Approximate values: calculated results with some random noise added.

Q: What is the approximate r2SCAN complex binding energy for (Sn_Ge-F_i)^+ formed from Sn_Ge^0 + F_i^+ (isolated defects minus complex) for a Sn_Ge-F_i pair in zinc-blende Si0.5Ge0.5 (F-43m, ordered alloy structure) (remark: Sn_Ge(0) can rearrange into a lower defect; F_i(+1) can rearrange into a lower defect; F_i can rearrange into a lower defect)? A: 0.18 eV.
Entry for Cl on Te's site next to a vacancy of Te in zinc-blende CdTe (F-43m) (remark: the host may rearrange around Cl_Te–v_Te(+1)): approximate HSE06 complex binding energy for (Cl_Te-V_Te)^+ formed from Cl_Te^+ + V_Te^0 (isolated defects minus complex) = 0.5 eV.
For a Ca_La-Sr_La pair in rhombohedral AlLaO3 (R-3c), the complex binding energy for (Ca_La-Sr_La)^2- formed from Ca_La^- + Sr_La^- (isolated defects minus complex) expected from approximate PBE0 is about 0.0 eV.
For the complex binding energy for (Ga_Sn-Nb_Sn)^+ formed from Ga_Sn^0 + Nb_Sn^+ (isolated defects minus complex) for a Ga_Sn-Nb_Sn pair in tetragonal rutile SnO2, the approximate HSE06 value is 0.3 eV.
Note that the approximate HSE06 complex binding energy for E_F at midgap (isolated defects minus complex) for a Sn_Hf-V_Hf pair in monoclinic HfO2 (remark: Sn_Hf–v_Hf(-4) may not be converged; Sn_Hf–v_Hf can rearrange into a lower defect; v_Hf(-4) may not be converged) is 0.4 eV.
The value we adopt for the approximate PBE0 complex binding energy for (Al_Zr-Al_Zr)^2- formed from Al_Zr^- + Al_Zr^- (isolated defects minus complex) of an Al_Zr-Al_Zr pair in ordered Hf0.5Zr0.5O2 (Pc, ordered alloy structure) is 0.58 eV.
Result for a V_C-V_C pair in beta-SiC, approximate r2SCAN level, complex binding energy for (V_C-V_C)^3+ formed from V_C^+ + V_C^2+ (isolated defects minus complex): about 0.32 eV.
For the complex binding energy for (C_O-Hf_Si)^0 formed from C_O^0 + Hf_Si^0 (isolated defects minus complex) of C on O's site next to Hf on Si's site in alpha-quartz SiO2 (P3221), approximate PBE0 yields about -0.79 eV.
Here the complex binding energy for (Se_Si-F_i)^+ formed from Se_Si^0 + F_i^+ (isolated defects minus complex) for Se on Si's site next to interstitial F in diamond cubic Si (Fd-3m) is given by approximate HSE06 as about 1.32 eV.
Turning to Nb on Hf's site next to interstitial O in monoclinic HfO2 (P21/c), the approximate HSE06 complex binding energy for Fermi level at the host's own trapped hole's level (isolated defects minus complex) amounts to about -1.40 eV.
The short answer is that the approximate r2SCAN complex binding energy for (Mg_Hf-Ta_Hf)^+ formed from Mg_Hf^0 + Ta_Hf^+ (isolated defects minus complex) for a Mg_Hf-Ta_Hf pair in monoclinic HfO2 (P21/c) (remark: the host may rearrange around Mg_Hf–Ta_Hf(+1)) is 0.2 eV.
The approximate HSE06 number for the complex binding energy for (Zn_Al-V_Al)^2- formed from Zn_Al^- + V_Al^- (isolated defects minus complex) of a Zn_Al-V_Al pair in corundum (Al2O3) (remark: Zn_Al–v_Al can rearrange into a lower defect; v_Al can rearrange into a lower defect) is 0.52 eV.
The approximate PBE0 result for the complex binding energy for (Sn_Ga-V_O)^3+ formed from Sn_Ga^+ + V_O^2+ (isolated defects minus complex) of a Sn_Ga-V_O pair in ZnGaInO4 (P2/m, ordered alloy structure) is about -1.43 eV.
The approximate r2SCAN prediction for the complex binding energy for (Be_Al-Be_Al)^2- formed from Be_Al^- + Be_Al^- (isolated defects minus complex) of Be on Al's site next to Be on Al's site in wurtzite AlN (P63mc) is about -0.26 eV.
